Machine-learning estimates, not calculations

{"compound": "Rh(001) in contact with CeO₂(110)", "method": "ML-r²SCAN+rVV10", "remark": "this method failed a lab check: a work of adhesion's change between two substrates", "work of interfacial separation per unit area [J m⁻²]": 1.96}
{"compound": "P43212 Cu2S(101) on C2/m Sb2AsS2(20-1)", "method": "ML-r²SCAN+rVV10", "interface separation energy [J m⁻²]": 0.65}
{"compound": "CsCl-type YAg(110)/tetragonal TaAs(103) interface", "method": "ML-r²SCAN+rVV10", "interface separation energy [J m⁻²]": 2.49}
{"compound": "Fd-3m YNi2(111) on Pm-3m BaZrO3(100)", "method": "ML-r²SCAN+rVV10", "remark": "this method failed a lab check: work of separation", "interface separation energy [J m⁻²]": 2.37}
{"compound": "orthorhombic MoO₃(100)/rhombohedral LaAlO₃(011̄2) interface", "method": "ML-r²SCAN+rVV10", "interface separation energy [J m⁻²]": 0.64}
{"compound": "monoclinic NbAs₂(001)/orthorhombic FeAl₃Si₂(110) interface", "method": "ML-r²SCAN+rVV10", "interface separation energy [J m⁻²]": 2.86}
{"compound": "P-3m1 Ti2O(10-10) on P3121 GeO2(10-10)", "method": "ML-r²SCAN+rVV10", "remark": "this method failed a lab check: work of separation", "interface separation energy [J m⁻²]": 4.9}
{"compound": "NaCl-type TbAs(100)/hexagonal NiSb(101̄1) interface", "method": "ML-r²SCAN+rVV10", "interface separation energy [J m⁻²]": 1.79}